Surrogate-model predictions

crystal	method	remark	result
R-3c Zr3O(0001) on I-42d SiO2(101)	ML-r²SCAN+rVV10	this method failed a lab check: work of separation	work per unit area to separate the interface into two free surfaces 3.1 J m-2
cubic V<sub>3</sub>Si (111) grown on hexagonal Hf (10-11)	ML-r²SCAN+rVV10	-	work per unit area to separate the interface into two free surfaces 4.23 J m-2
L10 MnPt (001) grown on marcasite-type NiSb<sub>2</sub> (101)	ML-r²SCAN+rVV10	-	work per unit area to separate the interface into two free surfaces 2.5 J m-2
rhombohedral Sr<sub>2</sub>NI (11-20) grown on orthorhombic Ca<sub>2</sub>Si (001)	ML-r²SCAN+rVV10	-	work per unit area to separate the interface into two free surfaces 0.82 J m-2
bcc V (110) grown on orthorhombic Y<sub>4</sub>C<sub>5</sub> (010)	ML-r²SCAN+rVV10	-	work per unit area to separate the interface into two free surfaces 4.3 J m-2
C40 TaGe<sub>2</sub> (10-10) grown on tetragonal Ti<sub>5</sub>Si<sub>4</sub> (001)	ML-r²SCAN+rVV10	-	work per unit area to separate the interface into two free surfaces 3.48 J m-2
Immm Ti3B4(001) on Cmcm BaZnOS(110)	ML-r²SCAN+rVV10	this method failed a lab check: work of separation	work per unit area to separate the interface into two free surfaces 2.83 J m-2
body-centered tetragonal In (001) grown on CaCu5-type YCo<sub>5</sub> (10-10)	ML-r²SCAN+rVV10	-	work per unit area to separate the interface into two free surfaces 3.14 J m-2
C49-structured TiSi<sub>2</sub> (111)–Be (0001) interface	ML-r²SCAN+rVV10	this method has passed no lab check, and failed one on pairs that react	reversible work per unit area to separate the interface into two free surfaces 2.09 J m-2
cubic NiAl (110) grown on hexagonal Mg (10-11)	ML-r²SCAN+rVV10	-	work per unit area to separate the interface into two free surfaces 1.99 J m-2
P21/m Ir4Si5(001) on I41md TaAs(101)	ML-r²SCAN+rVV10	-	work per unit area to separate the interface into two free surfaces 3.46 J m-2
hexagonal MgTe (10-10) grown on rhombohedral BaGeF<sub>6</sub> (10-10)	ML-r²SCAN+rVV10	-	work per unit area to separate the interface into two free surfaces 0.37 J m-2